amorphous Sb29Se32Te39
functional: ML-r²SCAN+D3
remark: a learned potential made the glass
estimated bandgap without tail states: 1.0 eV

Ag<sub>3</sub>Ru–a-HfO<sub>2</sub> interface
functional: ML-r2SCAN
remark: a learned potential made the glass
W<sub>sep</sub> (unrelaxed): 0.6 J/m^2

InAs/In0.375Al0.625P on In0.0625Ga0.9375As(001)
functional: ML-HSE06 with spin–orbit coupling
remark: this method failed a lab check
CBO (In<sub>0.375</sub>Al<sub>0.625</sub>P − InAs): 0.7 eV

orthorhombic YGe<sub>3</sub>(010)/tetragonal CuInSe<sub>2</sub>(101) junction, coincidence cell 2
functional: ML-r²SCAN+rVV10
remark: this method failed a lab check
interfacial work of separation: 1.7 J/m^2

K1 Nb3 O12 Te2 (space group Pbcm), (100) face
functional: ML-r2SCAN
ionisation energy: 6.1 eV

MgGeO3 (space group Pbca), neutral Mg vacancy, Mg-rich
functional: ML-r2SCAN
formation energy: 10.0 eV

In0.6875Al0.3125As/In0.4375Al0.5625As on InAs(001)
functional: ML-HSE06 with spin–orbit coupling
remark: this method failed a lab check
VBO (In<sub>0.6875</sub>Al<sub>0.3125</sub>As − In<sub>0.4375</sub>Al<sub>0.5625</sub>As): 0.0 eV

a-C<sub>0.6</sub>Si<sub>0.19</sub>H<sub>0.15</sub>O<sub>0.06</sub> (density 2.606 g/cm³)
functional: ML-r²SCAN+rVV10
remark: a learned potential made the glass
formation energy relative to the pure elements: 0.1 eV atom⁻¹